Output of a DFT surrogate for materials that may not exist (not simulated directly)

ML-r²SCAN+rVV10 with HSE06 band edges run on Hf (0001)–1L PtS2 interface (remark: this method failed a lab check) finished: electron barrier = 1.8 eV
ML-r2SCAN meta-GGA run on a-SiO2/a-HfO2 interface with Pm–Y oxide interlayer (cation ratio 50:50, total cation dose 3.6×10¹⁴ cm⁻²) (remark: a learned potential made the glass; this method failed a lab check; the HfO2 is largely crystalline) finished: threshold shift = -0.48 V